# Properties predicted by machine learning (not simulated directly)

| Crystal | Space group | System | Method | Result |
|---|---|---|---|---|
| VSrRbS₄ | No. 11 | - | ML-DFT-HSE06 | predicted minimum direct band gap 2.51 eV |
| Y4Mg3Sc9Ni4 | Pm | - | ML-DFT-r2SCAN | single-crystal elastic constant C13 42 GPa |
| HgCdTe (Hg content 62.5%)/MgTe grown on ZnTe(001) | - | - | ML-HSE06 with spin–orbit coupling | predicted bandgap of Hg₀.₆₂₅Cd₀.₃₇₅Te 0.229 eV |
| Ru₃La₃Si₇ | No. 38 | - | ML-DFT-r2SCAN | unscreened plasma energy (minimum over polarisation directions) 1.99 eV |
| La₄SbAs₂Te | No. 10 | - | ML-r²SCAN+rVV10 | Debye temperature (ΘD) 258 K |
| CeSc2Cu3P5Au | Amm2 | - | ML-DFT-r2SCAN | fraction of incident sunlight absorbed by an opaque specimen 50.7 % |
| SrGe₁₀ | No. 36 | at 300 K | ML-DFT-r2SCAN | lattice thermal conductivity at a grain size of 100 nm 1.98 W/(m·K) |
| IrRhMgSc | No. 216 | - | ML-DFT-r2SCAN | Young's modulus of elasticity 190 GPa |